These calculated values have been blurred a little, so none is exact

When the sulfur-yttrium pair (S(O)–Y(Hf)) in baddeleyite-type hafnium(IV) oxide is calculated with approximate HSE (remark: the host may rearrange around S_O–Y_Hf(+5); S_O–Y_Hf(+5) may not be converged; the host may rearrange around S_O(+6); S_O(+6) may not be converged; a level of S_O–Y_Hf may be missing), the binding energy Eb (S(O)⁶⁺ + Y(Hf)⁻ ⇌ (S(O)-Y(Hf))⁵⁺, > 0 is attractive) is 1.93 eV. When migration of the Al(Ga)–V(Ga) pair in GaP (gallium monophosphide) (q=-3) is calculated with approximate HSE, the 3D migration energy barrier Em is 2.5 eV. When Al on In's site next to Mg on In's site in bixbyite In2O3 (Ia-3) is calculated with approximate HSE (remark: the host may rearrange around Al_In–Mg_In(+1)), the donor level (+/0) above Ev is 0.16 eV. We ran approximate HSE on the magnesium-oxygen pair (Mg(Si)–Oᵢ) in β-trisilicon tetranitride (remark: Mg_Si–O_i can rearrange into a lower defect; the host may rearrange around O_i(-2)) and found that its binding energy Eb (EF at midgap, > 0 is attractive) is -0.12 eV. We ran approximate HSE on the scandium-strontium pair (Sc(Hf)–Sr(Hf)) in monoclinic ordered Hf₀.₅Zr₀.₅O₂ (Pc, #7) (ordered mixed crystal) (remark: the host may rearrange around Sc_Hf–Sr_Hf(+1)) and found that its donor level (+/0) above Ev is 0.94 eV. When migration of the S(O)–V(O) pair in θ-aluminum(III) oxide (C2/m, #12) (q=0) is calculated with approximate r²SCAN (remark: At the highest saddle the closed shell isn't the lowest electronic state), the barrier to migration in the [0 1 0] direction is 3.84 eV. We ran approximate r²SCAN on helium interstitial migration in bulk 2H-moly disulfide (P6₃/mmc, #194) (q=0) and found that its Em in the (0 0 1) plane is 0.67 eV. When the boron-silicon pair (B(Ge)–Si(Ge)) in Ge (germanium) is calculated with approximate HSE, the binding energy Eb (neutral pair from neutral constituents, > 0 is attractive) is 0.04 eV. We ran approximate r²SCAN on S migration by the vacancy mechanism in AlN (P63mc) (wurtzite, on N's site, paired with a vacancy of N, charge +2) (remark: The guest and the vacancy have formal charges of one sign, so they may repel, and be kept together only by the definition) and found that its Em in the (0 0 1) plane is 5.41 eV. When platinum interstitial migration in rhombohedral lithium metatantalate (R3c, #161) (q=+2) is calculated with approximate HSE, the 3D migration energy barrier Em is 1.53 eV. When cobalt interstitial migration in rutile germanium(IV) oxide (P4₂/mnm, #136) (q=+3) is calculated with approximate HSE (remark: At the highest saddle the closed shell isn't the lowest electronic state; If the spin changes on the way, to 4 unpaired electrons, the barrier in r2SCAN in the smaller cell could be as low as 1.75 eV; If the spin changes on the way, to 2 unpaired electrons, the barrier in r2SCAN could be as low as 1.59 eV; If the spin changes on the way, to 2 unpaired electrons, the barrier in HSE06 could be as low as 1.46 eV), the barrier to migration in the [1 -1 0] direction is 2.65 eV. When an aluminum substitutional in diamond (carbon) is calculated with approximate HSE, the acceptor ionization energy (0/-) is 0.64 eV. When the aluminum-vacancy pair (Al(Mg)–V(O)) in MgO (magnesium monoxide) is calculated with approximate HSE, the triple donor level (3+/2+) above Ev is 2.04 eV. We ran approximate HSE on the molybdenum-nitrogen pair (Mo(W)–N(Se)) in 2H-tungsten(IV) selenide and found that its binding energy Eb (Mo(W)⁰ + N(Se)⁰ ⇌ (Mo(W)-N(Se))⁰, > 0 is attractive) is -0.21 eV. When silver interstitial migration in rutile titanium(IV) oxide (P4₂/mnm, #136) (q=+2, unpaired electrons: 1) is calculated with approximate r²SCAN (remark: The test that the top is a first-order saddle didn't settle), the barrier to migration in the [0 0 1] direction is 0.28 eV. When the fluorine-nitrogen pair (F(O)–N(O)) in cubic yttrium sesquioxide (Ia-3, #206) is calculated with approximate HSE (remark: F_O–N_O(+5) may not be converged), the binding energy Eb (F(O)⁺ + N(O)⁴⁺ ⇌ (F(O)-N(O))⁵⁺, > 0 is attractive) is -0.95 eV. We ran approximate HSE on the beryllium-fluorine pair (Be(Si)–Fᵢ) in 4H-carborundum (remark: Be_Si–F_i can rearrange into a lower defect) and found that its binding energy Eb (Be(Si)²⁻ + Fᵢ⁺ ⇌ (Be(Si)-Fᵢ)⁻, > 0 is attractive) is 3.04 eV. When Mg on B's site next to interstitial H in h-BN (P63/mmc) is calculated with approximate HSE, the binding energy Eb (Mg(B)⁻ + Hᵢ⁺ ⇌ (Mg(B)-Hᵢ)⁰, > 0 is attractive) is 3.58 eV. We ran approximate r²SCAN on chromium interstitial migration in monoclinic zirconium(IV) oxide (P2₁/c, #14) (q=+3, unpaired electrons: 3) and found that its barrier to migration in the [1 0 1] direction is 1.84 eV. We ran approximate HSE on the fluorine-vacancy pair (F(O)–V(Si)) in alpha-quartz silicon(IV) oxide and found that its donor ionization energy (+/0) is 5.5 eV. We ran approximate r²SCAN on gold interstitial migration in rhombohedral lanthanum aluminium oxide (R-3c, #167) (q=-1) and found that its Em in the (1 -1 2) plane is 0.28 eV. When migration of the Ni(Zn)–V(Zn) pair in zinc-blende ZnS (F-43m, #216) (q=-2, unpaired electrons: 2) is calculated with approximate r²SCAN, the 3D migration energy barrier Em is 1.4 eV. When Cu on Ga's site next to Ga on As's site in zinc-blende GaAs (F-43m) is calculated with approximate HSE (remark: Cu_Ga–Ga_As(+2) can rearrange into a lower defect; Cu_Ga–Ga_As can rearrange into a lower defect), the transition level (2+/0) above Ev is 0.45 eV. When the carbon-vacancy pair (C(N)–V(N)) in orthorhombic Si₂N₂O (disilicon dinitride oxide) (Cmc2₁, #36) is calculated with approximate HSE (remark: C_N–v_N(0) can rearrange into a lower defect; C_N–v_N can rearrange into a lower defect; v_N can rearrange into a lower defect), the binding energy Eb (C(N)⁻ + V(N)⁺ ⇌ (C(N)-V(N))⁰, > 0 is attractive) is 0.9 eV.